| crystal | space group | theory | E_coh [eV per atom] |
|---|---|---|---|
| Re3Si4Se | Pmmn | ML-DFT (r2SCAN) | 5.8 |
| Na2PbC14S6 | P-6, no. 174 | ML-r2SCAN+rVV10 | 6.1 |